Output of a DFT surrogate.

We ran ML-r2SCAN on Ra<sub>7</sub>Ba<sub>25</sub>O<sub>32</sub> [P-6m2] and found that its ε<sub>∞</sub> (r2SCAN) is 3.88.
When Gd<sub>12</sub>Nb<sub>3</sub>VO<sub>28</sub> [C2/m] is calculated with ML-r2SCAN, the ε<sub>∞</sub> (r2SCAN) is 4.68.
When weberite-type Dy<sub>3</sub>TaO<sub>7</sub> [C222<sub>1</sub>] is calculated with ML-r²SCANh, the ε<sub>inf</sub> is 4.00.
We ran ML-r2SCAN on C15H11IO4 [P-1] and found that its ε<sub>inf</sub> is 3.12.
When BaCa<sub>23</sub>Sn<sub>4</sub>O<sub>32</sub> [Cmmm] is calculated with ML-r2SCAN, the ε<sub>∞</sub> (r2SCAN) is 3.42.
When C<sub>10</sub>H<sub>17</sub>NO<sub>3</sub> [C2] is calculated with ML-r2SCAN, the ε<sub>∞</sub> (r2SCAN) is 2.41.
We ran ML-r2SCAN on LaAlF<sub>6</sub> [Fm-3m] and found that its ε<sub>inf</sub> is 1.94.
When BaMgNi<sub>3</sub>O<sub>8</sub> [R-3m] is calculated with ML-r²SCAN+U and HSE06, the ε<sub>inf</sub> is 5.47.
We ran ML-PBE0 on BaNi<sub>2</sub>O<sub>3</sub> [P-3m1] and found that its ε<sub>inf</sub> is 4.55.
We ran ML-HSE06 on VInSn<sub>2</sub>Pb<sub>3</sub>O<sub>10</sub> [P1] and found that its ε<sub>inf</sub> is 5.32.
We ran ML-HSE06 on CrO<sub>2</sub>F<sub>2</sub> [Pmc2<sub>1</sub>] and found that its ε<sub>inf</sub> is 2.85.
When Na3Ce3PaS8 [R-3m] is calculated with ML-r2SCAN, the ε<sub>∞</sub> (r2SCAN) is 5.16.
When Cu2HgSiSeS3 [Pmn21] is calculated with ML-r2SCAN, the ε<sub>inf</sub> is 8.6.
We ran ML-r²SCAN+U and HSE06 on CaFeGaO4 [I4/mmm] and found that its ε<sub>inf</sub> is 3.87.
When CaMn2O8 [P-3] is calculated with ML-r²SCAN+U+rVV10 and HSE06, the ε<sub>inf</sub> is 3.70.
We ran ML-r2SCAN on Al<sub>5</sub>Ga<sub>2</sub>Sb<sub>5</sub>P<sub>2</sub> [Imma] and found that its ε<sub>∞</sub> (r2SCAN) is 11.0.
When In<sub>2</sub>TeO<sub>5</sub> [P1] is calculated with ML-HSE06, the ε<sub>inf</sub> is 4.20.
When MgSn(SeO4)2 [R-3] is calculated with ML-HSE06, the ε<sub>inf</sub> is 3.37.
When Ag<sub>2</sub>GaRhO<sub>4</sub> [I-4] is calculated with ML-r2SCAN, the ε<sub>inf</sub> is 7.72.
When Ge<sub>3</sub>I<sub>4</sub>Br<sub>2</sub> [Fdd2] is calculated with ML-HSE06, the ε<sub>inf</sub> is 6.22.
When Co2InAlO6 [C2] is calculated with ML-r²SCAN+U and HSE06, the ε<sub>inf</sub> is 4.72.
When LaBiS<sub>3</sub> [P2<sub>1</sub>/c] is calculated with ML-r2SCAN, the ε<sub>inf</sub> is 8.5.
When RbKMnBr4 [P21/m] is calculated with ML-HSE06, the ε<sub>inf</sub> is 2.75.
We ran ML-HSE06 on KReF<sub>6</sub> [P-1] and found that its ε<sub>inf</sub> is 2.18.
We ran ML-r2SCAN on LiVO<sub>2</sub>F<sub>2</sub> [P2<sub>1</sub>/c] and found that its ε<sub>inf</sub> is 3.55.
We ran ML-r2SCAN on BaLa<sub>4</sub>Al<sub>4</sub>TiO<sub>15</sub> [Cmmm] and found that its ε<sub>inf</sub> is 4.60.
We ran ML-HSE06 on LuPdSb [F-43m] and found that its ε<sub>inf</sub> is 15.1.
We ran ML-r2SCAN on Ca<sub>2</sub>SiO<sub>4</sub> [Cm] and found that its ε<sub>inf</sub> is 2.91.
When RbHoSe<sub>2</sub> [R-3m] is calculated with ML-r²SCAN and r²SCAN+rVV10, the ε<sub>inf</sub> is 4.99.
When AgBiSnTe<sub>4</sub> [I-4] is calculated with ML-HSE06, the ε<sub>inf</sub> is 13.3.
We ran ML-r²SCANh on MgGa<sub>2</sub>SiN<sub>4</sub> [I-42m] and found that its ε<sub>inf</sub> is 4.61.
When K<sub>2</sub>MoO<sub>4</sub> [C2/m] is calculated with ML-r2SCAN, the ε<sub>∞</sub> (r2SCAN) is 2.63.